Learned estimates of DFT results for known or invented materials (not calculations).

ML-r2SCAN with HSE06 band edges predicts that LaCu2 on AlGaN2(0001) (remark: this method failed a lab check) has an n-type Schottky barrier height of 1.07 eV. ML-r2SCAN with HSE06 band edges predicts that the ZrIr3/InAlAs2(110) metal-semiconductor junction (remark: this method failed a lab check) has an n-type Schottky barrier height of 0.49 eV. ML-r2SCAN with HSE06 band edges predicts that RuB2 on 4H-SiC(0001) (remark: this method failed a lab check) has an n-type Schottky barrier height of 1.57 eV. ML-r2SCAN with HSE06 band edges gives the Ta2B/diamond(100) metal-semiconductor junction (remark: this method failed a lab check) an n-type Schottky barrier height of 3.98 eV. ML-r2SCAN with HSE06 band edges predicts that the NiB/Cd2SeTe(001) metal-semiconductor junction (remark: this method failed a lab check) has an n-type Schottky barrier height of 0.06 eV. ML-r2SCAN with HSE06 band edges gives the OsO2/InP(100) metal-semiconductor junction (remark: this method failed a lab check) an n-type Schottky barrier height of 0.33 eV. ML-r2SCAN with HSE06 band edges predicts that the Cu2Sb/3C-SiC(110) metal-semiconductor junction (remark: this method failed a lab check) has an n-type Schottky barrier height of 0.55 eV. ML-r2SCAN with HSE06 band edges gives the ZrGa2/H-terminated diamond(111) metal-semiconductor junction (remark: this method failed a lab check) an n-type Schottky barrier height of 4.71 eV. ML-r2SCAN with HSE06 band edges gives La3Sn7 on 4H-SiC(0001) (remark: this method failed a lab check) an n-type Schottky barrier height of 1.29 eV. ML-r2SCAN with HSE06 band edges gives the LaZn4/Si(100) metal-semiconductor junction (remark: this method failed a lab check) an n-type Schottky barrier height of 0.28 eV. ML-r2SCAN with HSE06 band edges predicts that Hf4CuSi4 on GaN(0001) (remark: this method failed a lab check) has an n-type Schottky barrier height of 0.33 eV. ML-r2SCAN with HSE06 band edges gives the ErAu/ZnO(10-10) metal-semiconductor junction (remark: this method failed a lab check; 4f levels left out) an n-type Schottky barrier height of -0.35 eV.